Surrogate-model predictions

[estimated r²SCAN+rVV10] LuPd (110)/ThO2 (111) interface (remark: this method failed a lab check: work of separation): work of separation = 1.48 J/m²